Surrogate-model predictions

Task: estimate the estimated r2SCAN+rVV10 result for V2GaC(0001)/YRh2(111).
Answer: W_sep 3.55 J m⁻²

Task: estimate the estimated r2SCAN+rVV10 result for 4H SiC(10-10)/Li2PdO2(011).
Answer: W_sep 1.97 J m⁻²

Task: estimate the estimated r2SCAN+rVV10 result for ZrSiS(001)/Ta3B2(111).
Answer: W_sep 2.15 J m⁻²

Task: estimate the estimated r2SCAN+rVV10 result for Ba2TiO4(001)/BaMg2Bi2(10-11).
Answer: W_sep 0.93 J m⁻²

Q: What does estimated r2SCAN+rVV10 give for PtTe(0001)/W2C(010)?
A: The W_sep is 2.21 J m⁻².

Q: What does estimated r2SCAN+rVV10 give for La3TaO7(001)/CuInS2(110)?
A: The W_sep is 1.13 J m⁻².

Task: estimate the estimated r2SCAN+rVV10 result for MnO2(110)/LiZnP(110).
Answer: W_sep 1.39 J m⁻²

Task: estimate the estimated r2SCAN+rVV10 result for Y2BiO2(103)/WC(10-10).
Answer: W_sep 1.46 J m⁻²

Task: estimate the estimated r2SCAN+rVV10 result for NbB(010)/Mo3Ge(100).
Answer: W_sep 4.7 J m⁻²

Q: What does estimated r2SCAN+rVV10 give for Hf3Si2(111)/Li3PO4(100) (remark: this method failed a lab check: work of separation)?
A: The W_sep is 0.83 J m⁻².

Q: What does estimated r2SCAN+rVV10 give for Ni3P(110)/TiAl(110)?
A: The W_sep is 3.46 J m⁻².

Task: estimate the estimated r2SCAN+rVV10 result for TiO(201)/hexagonal NbN(10-12).
Answer: W_sep 3.25 J m⁻²

Q: What does estimated r2SCAN+rVV10 give for R-3m LiCoO2(10-14) on R-3m NaYS2(10-14)?
A: The W_sep is 0.6 J m⁻².

Task: estimate the estimated r2SCAN+rVV10 result for Ti5Si4(100)/LaSn3(111).
Answer: W_sep 2.22 J m⁻²

Task: estimate the estimated r2SCAN+rVV10 result for Cu(110)/Ac(100).
Answer: W_sep 2.7 J m⁻²

Task: estimate the estimated r2SCAN+rVV10 result for SeO2(100)/Ca3BN3(110).
Answer: W_sep 0.98 J m⁻²